Surrogate-model predictions (not first-principles results)

We ran ML-r2SCAN shifted to the HSE06 gap on LaSbTe$_{2}$S [P2$_{1}$/m] and found that its refractive index n (λ = 589 nm) is 4.36.
When barium pyrovanadate [P1] is calculated with ML-r2SCAN shifted to the HSE06 gap, the refractive index n (λ = 589 nm) is 1.99.
When Sr$_{5}$Sn$_{2}$Te$_{2}$ [Cmce] is calculated with ML-r2SCAN+rVV10 shifted to the HSE06 gap, the refractive index n (λ = 589 nm) is 3.85.
When H6C6SI2N2 [P-1] is calculated with ML-r2SCAN+rVV10 shifted to the HSE06 gap, the refractive index n (λ = 589 nm) is 2.33.
When Rb2HgSnTe4 (rubidium mercury tin telluride) [I-42m] is calculated with ML-r2SCAN+rVV10 shifted to the HSE06 gap, the refractive index n (λ = 589 nm) is 3.52.
When SrHgSbBr [Cmc2$_{1}$] is calculated with ML-r2SCAN+rVV10 shifted to the HSE06 gap, the refractive index n (λ = 589 nm) is 3.62.
We ran ML-r2SCAN shifted to the HSE06 gap on Cs2LiLaF6 [Fm-3m] and found that its refractive index n (λ = 589 nm) is 1.53.
When RaMgSn [Pnma] is calculated with ML-r2SCAN shifted to the HSE06 gap, the refractive index n (λ = 589 nm) is 3.92.
When Cs$_{2}$CdH$_{4}$ [Pnma] is calculated with ML-r2SCAN shifted to the HSE06 gap, the refractive index n (λ = 589 nm) is 1.80.
When ZnGa$_{8}$HgP$_{8}$S$_{2}$ [P1] is calculated with ML-r2SCAN shifted to the HSE06 gap, the refractive index n (λ = 589 nm) is 3.23.
We ran ML-r2SCAN+rVV10 shifted to the HSE06 gap on USbCl$_{10}$ [P$\bar{1}$] and found that its refractive index n (λ = 589 nm) is 1.96.
When K2Tl2PbCl6 [C2/m] is calculated with ML-r2SCAN shifted to the HSE06 gap + spin-orbit coupling, the refractive index n (λ = 589 nm) is 1.94.
We ran ML-r2SCAN shifted to the HSE06 gap on Nb$_{2}$V$_{4}$Pb$_{9}$O$_{24}$ [Cm] and found that its refractive index n (λ = 589 nm) is 2.36.
When InBi$_{2}$IrS$_{6}$ [P2$_{1}$/c] is calculated with ML-r2SCAN shifted to the HSE06 gap, the refractive index n (λ = 589 nm) is 4.03.
We ran ML-r2SCAN+rVV10 shifted to the HSE06 gap on CuTiTeO5 [C2/m] and found that its refractive index n (λ = 589 nm) is 2.39.
We ran ML-r2SCAN+U shifted to the HSE06 gap on Mg$_{7}$V$_{7}$Fe$_{4}$Ge$_{7}$B$_{6}$O$_{48}$ [C2/c] and found that its refractive index n (λ = 589 nm) is 2.06.
We ran ML-r2SCAN+rVV10 shifted to the HSE06 gap on Ag$_{3}$VSeS$_{3}$ [R3m] and found that its refractive index n (λ = 589 nm) is 3.03.
We ran ML-r2SCAN+U shifted to the HSE06 gap on Cs3CuO3 [Pbca] and found that its refractive index n (λ = 589 nm) is 2.05.
We ran ML-r2SCAN shifted to the HSE06 gap on YAgZnF6 [P-31c] and found that its refractive index n (λ = 589 nm) is 1.52.
We ran ML-r2SCAN+rVV10 shifted to the HSE06 gap on C12H8Cl5BrO [P-1] and found that its refractive index n (λ = 589 nm) is 1.81.
When KCu2Mg2V3S12 [C2/c] is calculated with ML-r2SCAN shifted to the HSE06 gap, the refractive index n (λ = 589 nm) is 3.04.
We ran ML-r2SCAN shifted to the HSE06 gap on Y16RuPb7O40 [C2] and found that its refractive index n (λ = 589 nm) is 2.24.
We ran ML-r2SCAN+rVV10 shifted to the HSE06 gap on C$_{10}$H$_{12}$B$_{6}$O [P2] and found that its refractive index n (λ = 589 nm) is 1.93.
We ran ML-r2SCAN shifted to the HSE06 gap on Ti3Si3P12W2Se19 [P21212] and found that its refractive index n (λ = 589 nm) is 3.23.
We ran ML-r2SCAN+rVV10 shifted to the HSE06 gap on AgScBr4 [C2/m] and found that its refractive index n (λ = 589 nm) is 2.14.
When MgNiS$_{2}$ [Pna2$_{1}$] is calculated with an ML model of an independent-particle absorption spectrum (r2SCAN, shifted to HSE06's gap), the refractive index n (λ = 589 nm) is 2.62.
When N$_{12}$H$_{12}$O$_{6}$P$_{2}$ [P2$_{1}$/c] is calculated with ML-r2SCAN+rVV10 shifted to the HSE06 gap, the refractive index n (λ = 589 nm) is 1.70.
We ran ML-r2SCAN shifted to the HSE06 gap on CaInF5 [C2/c] and found that its refractive index n (λ = 589 nm) is 1.40.
We ran ML-r2SCAN+U shifted to the HSE06 gap on BaNiAlCl$_{7}$ [Cc] and found that its refractive index n (λ = 589 nm) is 1.76.
We ran ML-r2SCAN+rVV10 shifted to the HSE06 gap on Ag2PdBr4F2 [C2/m] and found that its refractive index n (λ = 589 nm) is 3.03.
When CsLiYZnO$_{4}$ [P1] is calculated with ML-r2SCAN shifted to the HSE06 gap, the refractive index n (λ = 589 nm) is 1.99.
When cadmium telluride [Pm$\bar{3}$n] is calculated with ML-r2SCAN+rVV10 shifted to the HSE06 gap, the refractive index n (λ = 589 nm) is 2.76.